ThBaN2 [No. 194] was studied in ML-DFT-r2SCAN, where its estimated direct band gap equals 0.82 eV. Within ML-DFT-HSE06, Au2MnCuO6 [No. 15] is found to have an estimated direct band gap of 1.40 eV. RbFeSe2O6 [No. 164] was studied in ML-DFT-r2SCAN, where its estimated direct band gap equals 1.82 eV. NaTi3Tl8Mo2F26 [P21/c] was studied in ML-DFT-HSE06, where its estimated direct band gap equals 2.45 eV. Pb4Se3O [P4/mmm] was studied in ML-r2SCAN+rVV10, where its estimated direct band gap equals 0.67 eV. ScCaNaBr6 [No. 163] was studied in ML-DFT-HSE06, where its estimated direct band gap equals 4.56 eV. Ba6Sb2O11 [No. 1] was studied in ML-DFT-HSE06, where its estimated direct band gap equals 4.65 eV. Within ML-r2SCAN+rVV10, Cs2PuSe3 [C2/m] is found to have an estimated direct band gap of 0.51 eV.